Estimated by a model fitted to DFT

{"formula": "monoclinic ZrO2", "sg": "P21/c", "case": "W on Zr's site next to interstitial K", "xc": "ML-predicted hybrid DFT (HSE06)", "binding energy (positive if they attract) (W_Zr(+2) + K_i(+1) → W_Zr–K_i(+3)) [eV]": -0.11}
{"formula": "wurtzite zinc monoxide", "case": "Li_{Zn}-Zn_{i} associate", "xc": "ML-hybrid DFT (HSE06)", "binding energy (positive if they attract) (between neutral defects) [eV]": 4.71}
{"formula": "rhombohedral lithium metatantalate", "case": "migration of the sulfur interstitial, q=-2", "xc": "surrogate DFT (r2SCAN)", "migration barrier [eV]": 1.38}
{"formula": "4H-SiC", "sg": "P63mc", "case": "Zn on C's site next to interstitial O", "xc": "estimated hybrid DFT (HSE06)", "binding energy (positive if they attract) (Zn_C(-2) + O_i(0) → Zn_C–O_i(-2)) [eV]": 0.39}
{"formula": "zinc-blende gallium monoarsenide", "case": "Ca_{Ga}-Mg_{Ga} associate", "xc": "estimated hybrid DFT (HSE06)", "binding energy (positive if they attract) (Ca_Ga(-1) + Mg_Ga(-1) + h⁺ → Ca_Ga–Mg_Ga(-1)) [eV]": -0.01}
{"formula": "diamond (carbon)", "case": "Mg_{C}-Pt_{C} associate", "xc": "surrogate hybrid DFT (HSE06)", "remark": "shallow levels aren't counted", "transition level above valence band (+1/0) [eV]": 1.12}
{"formula": "zinc-blende SiGe", "case": "In_{Si}-P_{Ge} associate, ordered mixed crystal", "xc": "ML-predicted hybrid DFT (HSE06)", "binding energy (positive if they attract) (between neutral defects) [eV]": 1.88}
{"formula": "wurtzite aluminium nitride", "case": "Li_{Al}-P_{Al} associate", "xc": "ML-estimated hybrid DFT (HSE06)", "remark": "shallow levels aren't counted", "transition level above valence band (0/-2) [eV]": 4.88}